Machine-learning estimates, not calculations

rutile (TiO2), S_O–Ni_i pair / ML-estimated DFT-HSE06 / binding energy (positive if they attract) (S_O(+6) + Ni_i(+2) → S_O–Ni_i(+8)) -0.43 eV
monoclinic HfO2 in P21/c, Ta on Hf's site next to interstitial Li / ML-DFT-HSE06 (remark: shallow levels aren't counted) / transition level above valence band (0/-1) 5.58 eV